Surrogate-model predictions for known or invented materials (not simulated directly):

Rb3Ac2AuS4 in R-3m / ML-r²SCANh / formation energy -1.83 eV per atom
BiMgS2Cl in C2/m / ML-r²SCAN / formation energy -1.20 eV per atom
SnRhCoO6 in Pmn21 / ML-r²SCAN+rVV10 / formation energy -1.26 eV per atom
ScHfNi2Al4 in P4/nmm / ML-r²SCAN / formation energy -0.61 eV per atom